According to ML-r²SCAN, a single Ti ↔ Al site swap in Ti4Al3 in No. 191 (charge: 0) has a formation energy of a pair of neighbouring anti-site defects of 1.78 eV.

At the ML-r²SCAN level, a single Zr ↔ Ag site swap in Sc2ZrAg in No. 123 (charge: 0) shows a formation energy of a pair of neighbouring anti-site defects of 0.82 eV.

At the ML-r²SCAN level, a single Al ↔ Bi site swap in Ti3BiAl2O in No. 227 (charge: 0) shows a formation energy of a pair of neighbouring anti-site defects of 0.59 eV.

At the ML-r²SCAN level, a single Al ↔ Ga site swap in AlInGa4P6 in No. 14 (charge: 0) shows a formation energy of a pair of neighbouring anti-site defects of -0.12 eV.

According to ML-r2SCAN+rVV10, a single Cd ↔ Ge site swap in CdGeAs2 in No. 122 (charge: 0) has a formation energy of a pair of neighbouring anti-site defects of 1.30 eV.

At the ML-r²SCAN level, a single Co ↔ Sc site swap in Sc14CoAs2P6 in No. 143 (charge: 0) shows a formation energy of a pair of neighbouring anti-site defects of 2.53 eV.

At the ML-r²SCAN level, Cr and Te on each other's sites in NiCr2Te6 in P-31m (charge: 0) shows a formation energy of a pair of neighbouring anti-site defects of 2.57 eV.

At the ML-r²SCAN level, a single In ↔ Y site swap in YPt4In4 in No. 194 (charge: 0) shows a formation energy of a pair of neighbouring anti-site defects of 1.34 eV.

At the ML-r2SCAN+rVV10 level, a single Te ↔ V site swap in VTe5 in No. 63 (charge: 0) shows a formation energy of a pair of neighbouring anti-site defects of 2.04 eV.

According to ML-r²SCAN, a single Cu ↔ Ge site swap in Cu3Ge in No. 59 (charge: 0) has a formation energy of a pair of neighbouring anti-site defects of 0.75 eV.

At the ML-r²SCAN level, a single Ge ↔ B site swap in Tb5Ge3B in No. 191 (charge: 0) shows a formation energy of a pair of neighbouring anti-site defects of 1.38 eV.

According to ML-r²SCAN, a single Ti ↔ Ca site swap in Ca2Ti2O5 in No. 46 (charge: 0) has a formation energy of a pair of neighbouring anti-site defects of 2.29 eV.

According to ML-r²SCAN, a single Mn ↔ Bi site swap in Mn3Bi in No. 194 (charge: 0) has a formation energy of a pair of neighbouring anti-site defects of 1.68 eV.

According to ML-r²SCAN, a single Si ↔ Ca site swap in Ca6Si5N2 in No. 59 (charge: 0) has a formation energy of a pair of neighbouring anti-site defects of 3.92 eV.

At the ML-r²SCAN level, a single Pt ↔ S site swap in Pt21S8 in No. 87 (charge: 0) shows a formation energy of a pair of neighbouring anti-site defects of 1.80 eV.

According to ML-r²SCAN, a single As ↔ C site swap in Y3CAs in No. 63 (charge: 0) has a formation energy of a pair of neighbouring anti-site defects of 1.80 eV.